Learned estimates of DFT results for possibly hypothetical materials (not first-principles results):

When migration of the Se vacancy in hexagonal V6PtSe2 (space group P-62m, hexagonal) (path: the easiest) is calculated with ML-r²SCAN on a learned potential's paths, the E_m is 1.56 eV.